Q: What does ML-r2SCAN+rVV10 give for a-Sc2O3-B2O3 (40 mol% B2O3, balance Sc2O3) (remark: a learned potential made the glass)?
A: The elastic modulus (E) is 105 GPa.

Task: estimate the ML-r2SCAN+rVV10 result for amorphous Hf96La4 oxynitride with 42% N (remark: a learned potential made the glass).
Answer: elastic modulus (E) 160 GPa

Q: What does ML-r²SCAN give for a-P66Ti17W9Ta8 (remark: a learned potential made the glass; the modulus is about 15% above a fully relaxed glass's)?
A: The elastic modulus (E) is 122 GPa.

Q: What does ML-r2SCAN+rVV10 give for amorphous Sb45Si20Te35 (remark: a learned potential made the glass)?
A: The elastic modulus (E) is 26.7 GPa.